Surrogate-model predictions

trigonal LuBa<sub>2</sub>O<sub>4</sub> in P-31m by ML-DFT-PBEsol -> electrical resistivity at 300 K 87 μΩ·cm
orthorhombic Al<sub>3</sub>In<sub>8</sub>Ba<sub>3</sub> in Imm2 by ML-DFT-r2SCAN -> electrical resistivity at 300 K 40.7 μΩ·cm
Pb5Te6 in R-3m by ML-DFT-r2SCAN -> electrical resistivity at 300 K 124 μΩ·cm
orthorhombic SnTi in Cmcm by ML-DFT-r2SCAN -> electrical resistivity at 300 K 74 μΩ·cm
monoclinic Cr<sub>3</sub>Hf<sub>3</sub>Se<sub>2</sub>S<sub>4</sub> in C2/m by ML-DFT-r2SCAN -> electrical resistivity at 300 K 152 μΩ·cm
tetragonal Ru<sub>2</sub>InY<sub>3</sub> in P4/mmm by ML-DFT-r2SCAN -> electrical resistivity at 300 K 12.8 μΩ·cm
Te10AsIrPd10 in C2/m by ML-DFT-r2SCAN -> electrical resistivity at 300 K 68 μΩ·cm
tetragonal Ni<sub>2</sub>YSi<sub>2</sub> in I4/mmm by ML-DFT-r2SCAN -> electrical resistivity at 300 K 15.2 μΩ·cm
orthorhombic Ni<sub>2</sub>Sn<sub>2</sub>Cu<sub>4</sub>Nd<sub>3</sub> in Immm by ML-DFT-PBEsol -> electrical resistivity at 300 K 46.0 μΩ·cm
Mg3MnMo18S26 in P-1 by ML-PBEsol + SOC -> electrical resistivity at 300 K 267 μΩ·cm
tetragonal GaIn<sub>4</sub>Te in P4/nmm by ML-DFT-r2SCAN -> electrical resistivity at 300 K 39.3 μΩ·cm
orthorhombic MnLaSi<sub>2</sub> in Fmm2 by ML-DFT-r2SCAN -> electrical resistivity at 300 K 123 μΩ·cm
monoclinic Bi<sub>3</sub>Sn<sub>3</sub>GaZnLa<sub>4</sub> in Cm by ML-DFT-r2SCAN -> electrical resistivity at 300 K 80 μΩ·cm
tetragonal AuPd<sub>14</sub>Y in P4/mmm by ML-PBEsol + SOC -> electrical resistivity at 300 K 19.4 μΩ·cm
hexagonal NiTbAs in P-6m2 by ML-DFT-r2SCAN -> electrical resistivity at 300 K 31.2 μΩ·cm
Mn5Bi4Se in I4/mmm by ML-DFT-r2SCAN -> electrical resistivity at 300 K 56 μΩ·cm
LaPdSb in P63/mmc by ML-DFT-r2SCAN -> electrical resistivity at 300 K 68 μΩ·cm
monoclinic Au<sub>2</sub>Sn<sub>2</sub>Sc<sub>2</sub>Mg<sub>5</sub>Ba<sub>2</sub> in P2<sub>1</sub>/m by ML-PBEsol + SOC -> electrical resistivity at 300 K 80 μΩ·cm
rhombohedral Cu<sub>3</sub>Zn<sub>3</sub>Mg<sub>4</sub>Tb<sub>2</sub> in R-3m by ML-DFT-r2SCAN -> electrical resistivity at 300 K 23.9 μΩ·cm
orthorhombic ZrTe in Pnma by ML-DFT-r2SCAN -> electrical resistivity at 300 K 75 μΩ·cm
monoclinic Al<sub>3</sub>Cu<sub>7</sub>Nd<sub>2</sub> in P2/m by ML-DFT-r2SCAN -> electrical resistivity at 300 K 19.9 μΩ·cm
In3Cu4Pd8Pt9 in P2/m by ML-DFT-PBEsol -> electrical resistivity at 300 K 12.7 μΩ·cm
cubic Rh<sub>5</sub>NiS<sub>8</sub> in F-43m by ML-DFT-r2SCAN -> electrical resistivity at 300 K 125 μΩ·cm
orthorhombic Rh<sub>3</sub>Zn<sub>2</sub>La<sub>5</sub> in Cmcm by ML-DFT-r2SCAN -> electrical resistivity at 300 K 175 μΩ·cm
tetragonal LiTe<sub>2</sub> in I-4m2 by ML-DFT-r2SCAN -> electrical resistivity at 300 K 39.6 μΩ·cm
CaGe2PtRh in P-1 by ML-DFT-r2SCAN -> electrical resistivity at 300 K 33.1 μΩ·cm
BaTi3V15CrP2Ru in Pmm2 by ML-DFT-r2SCAN -> electrical resistivity at 300 K 99 μΩ·cm
hexagonal Ta<sub>6</sub>YC<sub>6</sub> in P6<sub>3</sub>/mmc by ML-DFT-r2SCAN -> electrical resistivity at 300 K 52 μΩ·cm
hexagonal Ti<sub>4</sub>GeB<sub>4</sub>C in P6<sub>3</sub>/mmc by ML-DFT-r2SCAN -> electrical resistivity at 300 K 28.4 μΩ·cm
trigonal TiScN<sub>2</sub> in P-3m1 by ML-DFT-r2SCAN -> electrical resistivity at 300 K 22.6 μΩ·cm
LaTePd4 in Pmma by ML-DFT-r2SCAN -> electrical resistivity at 300 K 71 μΩ·cm
Rh2SbTe3 in Pm by ML-DFT-r2SCAN -> electrical resistivity at 300 K 39.7 μΩ·cm